{"compound": "Bi2GeO5(3 1 0)", "space_group": "Cmc21, #36", "system": "from the bulk band edges", "method": "ML-hybrid DFT (HSE06)", "ionization potential [eV]": 7.36}
{"compound": "Ni5PdS8", "space_group": "F-43m, #216", "system": "Ni/Pd site exchange, charge: 0", "method": "ML-r²SCAN+rVV10", "energy to exchange two nearby atoms [eV]": 0.08}
{"compound": "CaNiPt3O8", "space_group": "R-3m", "system": "neutral O vacancy, O-rich", "method": "ML-DFT (r2SCAN)", "formation energy [eV]": 2.35}
{"compound": "MgO4Sc2", "space_group": "Imma, #74", "system": "temp. 300 K", "method": "ML-DFT (r2SCAN)", "isotopically pure lattice thermal conductivity [W/(m K)]": 21.4}